Estimates for ideal, clean interfaces

Crystal	Method	Work per unit area to separate the interface into two free surfaces [J m⁻²]
NbGa₃(001)/TaB(010)	estimated r2SCAN+rVV10	4.41